Surrogate-model predictions

P-6m2 WC(10-10) on I4/mcm Zr2Si(001) / ML-estimated r2SCAN+rVV10 / interfacial work of separation 5.22 J m⁻²
MoP2(010) [Cmc2_1] on HfSe2(0001) [P-3m1] / ML-estimated r2SCAN+rVV10 (remark: this method failed a lab check: work of separation) / interfacial work of separation 0.28 J m⁻²
Pb(110) [Fm-3m] on HfB2(10-11) [P6/mmm] / ML-estimated r2SCAN+rVV10 / interfacial work of separation 1.51 J m⁻²
NbAs(001) [I4_1md] on ZrSiS(001) [P4/nmm] / ML-estimated r2SCAN+rVV10 / interfacial work of separation 3.04 J m⁻²
Im-3m Li(110) on P-3m1 Nd2O2S(0001) / ML-estimated r2SCAN+rVV10 (remark: this method failed a lab check: work of separation) / interfacial work of separation 1.02 J m⁻²
I41md NbAs(101) on Pm-3m LaPd3(111) / ML-estimated r2SCAN+rVV10 / interfacial work of separation 2.19 J m⁻²
Ti2O(10-10) [P-3m1] on KAs(001) [P2_12_12_1] / ML-estimated r2SCAN+rVV10 (remark: this method failed a lab check: work of separation) / interfacial work of separation 2.07 J m⁻²
Mo3B2(100) [P4/mbm] on RuO2(100) [P4_2/mnm] / ML-estimated r2SCAN+rVV10 / interfacial work of separation 4.09 J m⁻²